Learned estimates of DFT results for known or invented materials (not first-principles results).

Task: estimate the ML-r2SCAN result for Pd2Sc3Y2 (space group C2/m).
Answer: second-order elastic constant C11 95 GPa

Task: estimate the ML-r2SCAN result for BiHf6Sn2 (space group P-62m).
Answer: second-order elastic constant C11 186 GPa